Rough figures, taken from calculations and perturbed at random

Crystal & Symmetry & Case & Functional & Remark & Result \\
\hline
litharge-type SnO & - & nearest-neighbor pair of Ga substituting for Sn and F at an O site & approximate HSE06 & - & binding energy of the complex formed via F_O(+1) + Ga_Sn(+1) → F_O–Ga_Sn(+2) 0.39 eV \\
h-BN & - & Si_B-Si_B pair & approximate HSE06 & - & (+1/0) level measured from the valence band maximum 2.65 eV \\
Al2O3 & R-3c & magnesium hopping via vacancies, corundum, on Al's site, paired with a vacancy of Al, charge -4 & approximate r2SCAN & 1 of the search's elastic bands or relaxations gave no result, which could hide a lower path; The guest and the vacancy have formal charges of one sign, so they may repel, and be kept together only by the definition & long-range migration barrier (within the (0 0 1) plane) 2.16 eV \\
Y2O3 & - & interstitially diffusing Si in the +4 charge state, bixbyite & approximate r2SCAN & - & energy barrier for diffusion (excluding formation) (in all three dimensions) 3.03 eV \\
diamond-cubic Ge & Fd-3m & Ga atom occupying a Ge site paired with Ga at a Ge site & approximate HSE06 & - & binding energy with the Fermi level at mid-gap -0.5 eV \\
polar orthorhombic HfO2 & - & missing O atom beside a C atom occupying an O site & approximate HSE06 & - & association energy for C_O(+1) + v_O(+2) → C_O–v_O(+3) 0.5 eV \\
bixbyite In2O3 & - & N at a site normally held by O adjacent to Ti at a site normally held by In & approximate HSE06 & - & position of the +2/0 level above the VBM 2.03 eV \\
bulk 2H-MoS2 & - & P_S-Ta_Mo pair & approximate HSE06 & - & energy gain upon P_S(-1) + Ta_Mo(-1) + h⁺ → P_S–Ta_Mo(-1) 0.11 eV \\